This document contains no calculations or measurements, only machine-learned estimates of what each named method would give. Some random noise has been added.

Q: What is the ML-predicted HSE06 neutral-pair binding energy (positive when the pair is more stable than its separate neutral parts) for a single Fe atom replacing Al in the first coordination shell of substitutional H on the O site in Al2O3 (C2/m)? A: 0.16 eV.
[ML-predicted r2SCAN+rVV10] The relaxed film-substrate work of separation for Sn(100) on Ga2O3(100) (β-gallia structure) with F at 0.25 monolayer coverage where the two meet (remark: this method failed a lab check: a work of adhesion's change between two substrates) is 0.5 J/m2.
For Rh on Si(001) with substitutional In on the Si site at the interface (remark: an idealized interface), the interface segregation energy (lowest-energy interface site minus semiconductor bulk site) at the ML-predicted r2SCAN level of theory is -1.07 eV.
Entry for Ag(001) in contact with rock salt-type TiC(001) across an interface containing S at an areal density of 13.4 nm^-2 (remark: not checked against measurements): ML-predicted r2SCAN relaxed separation work = 0.78 J/m².
The ML-predicted r2SCAN value of the relaxed separation work for NiAl(110)/YB2(10-11) (aluminium diboride structure) with 8.4 atoms/nm² of N between film and substrate (remark: not checked against measurements) is 1.5 J/m2.
This section concerns the Br_S substitutional defect and the C adatom in adjacent positions in the monolayer WS2 lattice, whose pair dissociation energy (energy needed to split the neutral pair into isolated neutral defects) in ML-predicted HSE06 is 1.35 eV.
The predicted interfacial segregation energy (energy at the preferred interface site, taking the semiconductor interior as zero) for the C_i defect where Ta2B meets Si(110) (remark: an idealized interface), using ML-predicted r2SCAN, is about -2.63 eV.
